Calculated results with some random noise added

## GaN (space group P63mc), Sn migration by the vacancy mechanism, wurtzite, on Ga's site, paired with a vacancy of Ga, charge -2
approximate r2SCAN results
migration barrier (within the (0 0 1) plane): 3.07 eV

## litharge-type SnO, +1 state of mobile interstitial H
approximate r2SCAN results
migration energy (within the (0 0 1) plane): 0.41 eV

## W, F in interstitial configuration, bcc
approximate r2SCAN results
migration barrier (in all three dimensions): 0.37 eV

## zinc-blende GaSb, Ni_i, q = 0
approximate r2SCAN results
diffusion barrier (in all three dimensions): 0.85 eV

## Ta, interstitial He atoms, bcc
approximate r2SCAN results
migration barrier (in all three dimensions): 0.48 eV

## GaP (space group F-43m), La in interstitial configuration in the +3 charge state, zinc-blende
approximate r2SCAN results
migration barrier (in all three dimensions): 0.85 eV

## HfSiO4 (space group I41/amd), interstitial Zr with charge +2, zircon-type
approximate HSE06 results
rate-limiting migration barrier (along [0 0 1]): 0.07 eV

## LaAlO3 (space group R-3c), interstitial Na diffusion, rhombohedral, charge +1
approximate r2SCAN results
diffusion barrier (in all three dimensions): 1.47 eV

## TiO2, Ge_Ti with a neighbouring V_Ti in the -4 charge state, anatase
approximate r2SCAN results
remark: The r2SCAN search in 96 sites also met a path whose top is at only about 2.0 eV
migration barrier (within the (1 0 -1) plane): 2.65 eV

## La2O3, +2 state of interstitially diffusing Pd, hexagonal
approximate r2SCAN results
migration barrier (within the (0 0 1) plane): 1.05 eV

## monoclinic ZrO2, Hf_Zr–V_Zr pair carrying total charge -4
approximate r2SCAN results
kinetic barrier to long-range diffusion (along [0 0 1]): 3.15 eV

## quartz-type GeO2, substitutional N on the O sublattice diffusing with a O vacancy carrying total charge +1
approximate HSE06 results
remark: r2SCAN's barrier changed by -0.34 eV from the smaller supercell to the larger, so it may not be converged in the cell's size; In r2SCAN a form with the empty site further from the guest, or the host further rearranged, lies up to 1.4 eV below the lowest compact form; The r2SCAN search in 243 sites also met a path whose top is at only about 2.0 eV
long-range migration barrier (in all three dimensions): 2.83 eV